These calculated values have been blurred a little, so none is exact.

The Schottky barrier Φ<sub>n</sub> that approximate r²SCAN+rVV10 with HSE06 band edges assigns to the Sr(111)–ZrO<sub>2</sub>(−111) (baddeleyite structure) interface is about 0.38 eV.
In this work, the diffusion activation energy for Mg migration by the vacancy mechanism in Nb (Im-3m, bcc, on Nb's site, paired with a vacancy of Nb) at the approximate r²SCAN level is 3.00 eV.
Based on approximate HSE06, the (-1/+1) transition level above the valence band for the complex formed by fluorine incorporated on the oxygen sublattice and strontium incorporated on the hafnium sublattice (F<sub>O</sub>–Sr<sub>Hf</sub>) in ferroelectric orthorhombic hafnium oxide (remark: the host may rearrange around F_O–Sr_Hf(+1)) is estimated at 0.77 eV.
With exchange and correlation described by approximate r²SCAN (Ansatz, on VASP's structure, spin orbit: False), the change in n-type Schottky barrier height for the antimony dopant replacing silicon at site 1 of atomic plane 5 (coordinated by 4 Si) at the interface between silicon and amorphous Pt<sub>0.50</sub>Si<sub>0.50</sub>, sample 1 is -1.4 eV.
At the approximate r²SCAN level, the work per unit area to separate the interface without relaxation for crystalline MoSc deposited on amorphous ZrO<sub>2</sub> (remark: a learned potential made the glass) is about 4.58 J m-2.
Turning to the complex formed by scandium incorporated on the magnesium sublattice and an oxygen monovacancy (Sc<sub>Mg</sub>–V<sub>O</sub>) in magnesium oxide (remark: at or just beyond a band edge in HSE06), the approximate PBE0 (-1/0) acceptor level above the valence band amounts to 6.90 eV.
The short answer is that the approximate r²SCAN grain boundary segregation energy for the lowest-energy site for bromine in platinum at 500 K is -1.47 eV.
Within approximate HSE06, the (-3/-2) triple acceptor level below the conduction band for Ti on Hf's site next to Y on Hf's site in monoclinic HfO2 (P21/c) comes to 0.15 eV.
The approximate HSE06 data give the binding energy of the complex for (N<sub>O</sub>-Ti<sub>Ga</sub>)<sup>+5</sup> formed from N<sub>O</sub><sup>+4</sup> + Ti<sub>Ga</sub><sup>+1</sup> (energy released on pairing) for the complex formed by nitrogen incorporated on the oxygen sublattice and titanium incorporated on the gallium sublattice (N<sub>O</sub>–Ti<sub>Ga</sub>) in beta-gallium oxide (C2/m) (remark: N_O–Ti_Ga(+5) may not be converged; the host may rearrange around N_O–Ti_Ga(+5)) as about -1.74 eV.
With the approximate r²SCAN (VASP, relaxed, spin orbit: False) functional, the energy of segregation from the bulk for In for Si in plane 3 (site 4, with 1 Ti and 4 Si as neighbours) at a contact of amorphous Ti0.50Si0.50 on Si, sample 11 works out to about -1.0 eV.
